Estimated by a model fitted to DFT

Q: What does estimated HSE06 give for a vanadium-on-C substitution next to a H interstitial defect in 4H-silicon carbide in P6₃mc, no. 186?
A: The Eb (isolated defects minus complex) for vanadium_{C} (q = 0) + Hᵢ (q = -1) -> (vanadium_{C}-Hᵢ) (q = -1) is 0.95 eV.

Task: estimate the estimated HSE06 result for the (Ba_{Hf}–P_{O}) defect complex in polar orthorhombic hafnia in Pca2₁, no. 29.
Answer: Eb (isolated defects minus complex) for Ba_{Hf} (q = -2) + P_{O} (q = +5) -> (Ba_{Hf}-P_{O}) (q = +3) 3.31 eV